Approximate values: calculated results with some random noise added.

Note that the approximate PBE0 transition level above valence band (-4/-5) for C on O's site next to W on Hf's site in HfZrO4 (Pc, an ordered alloy) (remark: some electrons of C_O–W_Hf(-4) may be the host's own; some electrons of C_O–W_Hf(-5) may be the host's own) is about 5.43 eV.
What does approximate HSE06 with spin–orbit coupling give for the electron barrier from the first layer into the second of Cd0.125Mg0.875S0.5Se0.5/Zn0.5625Cd0.4375S0.5625Te0.4375, strained to Zn0.3125Mg0.6875Se (001)? -0.4 eV.
Estimated upper bound on the migration barrier (in all three dimensions) for interstitial vanadium diffusion in rutile GeO2 (triply positive, unpaired electrons: 2) (approximate r2SCAN meta-GGA): 1.16 eV.
The approximate r2SCAN meta-GGA result for the migration barrier (along [1 1 0]) of S_i migration in rutile GeO2 (doubly positive) is 2.12 eV.
Entry for a substitutional Hf impurity at the Y site next to a substitutional Si impurity at the Y site in cubic Y2O3 (Ia-3): approximate r2SCAN meta-GGA metastable transition level above valence band (+2/+1) = 3.8 eV.
The short answer is that the approximate r2SCAN meta-GGA segregation energy (from the interior of Si0.75Ge0.25) for Tl in place of Ge or Si at the interface of Si on Si0.75Ge0.25(001) (0.83×10¹⁴ per cm²) (remark: the alloy is an ordered stand-in) is about 0.0 eV.
The approximate r²SCAN with HSE06 band edges value of the hole barrier for a Co contact on InAlP2(001) (remark: this method failed a lab check: a barrier's change between two contacts on one III–V crystal; this method failed a lab check: a barrier's change between two nitrides or other such compounds on Si or Ge) is about 0.99 eV.
The approximate HSE06 hybrid DFT number for the energy relative to the main interface site (in place of Ge, in the second atomic layer of Ge) of the GaAs/Ge(001) heterojunction with C replacing an interfacial Ge atom (sheet concentration of 1.55×10¹⁴ atoms/cm²) is 0.0 eV.
Based on approximate r²SCAN+rVV10 with HSE06 band edges, the hole barrier for the Ti2AlN(0001)/Bi2Se3(0001) interface (remark: this method failed a lab check: a barrier's change between two metals on one substrate) is estimated at about 0.93 eV.
Checked the approximate r²SCAN+rVV10 with HSE06 band edges hole barrier from the lower sheet into the upper for monolayer InSe stacked on monolayer PbI2 (remark: this method failed a lab check: barrier for holes) and got -0.62 eV.
The approximate r2SCAN meta-GGA segregation energy at the deepest site for Tl-doped Ru at 450 K is -1.34 eV.
Approximate r2SCAN meta-GGA free energy of segregation to grain boundaries for S-doped Co at 700 K: about -1.38 eV.
According to approximate HSE06 hybrid DFT, the binding energy (positive if they attract) (Fermi level at the conduction band's bottom) for a substitutional Sn impurity at the Hf site next to a F interstitial defect in baddeleyite-type HfO2 (remark: Sn_Hf–F_i can rearrange into a lower defect; F_i can rearrange into a lower defect) equals about 0.49 eV.
As for substitutional O on the As site at the Al0.5Ga0.5As/GaAs(001) interface (sheet concentration of 0.78×10¹⁴ atoms/cm²), the segregation energy (from the interior of Al0.5Ga0.5As) with approximate r2SCAN meta-GGA comes out at about 0.0 eV.
Within the approximate r²SCAN (VASP, unrelaxed, k points: 4) approximation, the segregation energy from the bulk for the boron dopant replacing germanium at site 3 of atomic plane 4 (coordinated by 3 Ge and 1 Si) at the interface between Si0.5Ge0.5 and amorphous Ti0.50(Si,Ge)0.50, sample 3 takes the value -0.13 eV.
